These calculated values have been blurred a little, so none is exact

| compound | system | theory | ε(+1/0) referenced to the valence band edge [eV] |
|---|---|---|---|
| 2H-AlN | Be on Al's site next to Hf on Al's site | approximate HSE06 | 0.42 |